Formula  Space group  Theory  Remark  Result
Ca₂Mn₂O₉SnTe  R3m  ML-r2SCAN+U and HSE06  -  static k value 14.2
PtSSe  P2₁2₁2₁  ML-QSGW  -  predicted VBM–CBM gap 1.57 eV
monoclinic ZnSiO₃(100)/trigonal La₂O₂Se(0001)  -  ML-r2SCAN+rVV10 with HSE06 band edges  -  valence band offset ΔE_v (positive if lower in La₂O₂Se) -2.56 eV
1L WSe₂ with an a-Zn₀.₉Ta₀.₁O₀.₇N₀.₃ overlayer  -  ML-r2SCAN with hybrid band edges  a learned potential made the glass; this method failed a lab check  conduction band offset (CBO, Zn₀.₉Ta₀.₁O₀.₇N₀.₃ minus WSe₂) 0.07 eV
amorphous Si36Mg34Y22Ti8 oxynitride with 37% N  -  ML-HSE06 hybrid DFT  a learned potential made the glass  predicted band gap including tail states 3.57 eV
SiAsS glass (atomic ratio Si:As:S = 11:14:75)  -  an ML model of a learned potential  -  mass density ρ_m 2.16 g/cm3
AuK(001) surface  Cmcm  ML-r2SCAN+rVV10  -  surface energy σ 0.38 J/m^2
Fd-3m C(110) on R-3c AlF3(10-11)  -  ML-r2SCAN+rVV10  this method failed a lab check  separation work 0.55 J/m^2